According to ML-r²SCAN, Ba2FePdS in P4/mmm has a bare plasma frequency ωpl of 1.6 eV.

According to ML-r²SCAN+rVV10, averaged at 300 K, Al7As7O50Sn8Zr3 in P312 has a direction-averaged hole mass of 4 m0.

At the ML-r²SCAN+rVV10 level, the TiAl(101)/cubic perovskite-structured KTaO3(110) interface (remark: this method failed a lab check) shows an ideal work of separation (W_sep) of 1.6 J/m2.

According to ML-r²SCAN, Y2IrPd in P4/mmm has a G of 39 GPa.

At the ML-r²SCAN level, AlC2P in P-4m2 shows a G of 167 GPa.

At the ML-r²SCAN level, Fe2CrO6 in I-42m shows an electron effective mass m* of 2.5 m0.

According to ML-r²SCAN+rVV10 with HSE06 band edges, the rock-salt LiI(100)/trigonal CuScS2(11-20) interface has a valence band step from CuScS2 to LiI of -1.2 eV.

According to ML-HSE06 with spin-orbit coupling where it matters, averaged at 300 K, over all directions, Ba6Hf2ZnGe3O14 in Cmcm has a direction-averaged hole mass from HSE06 of 0.8 m0.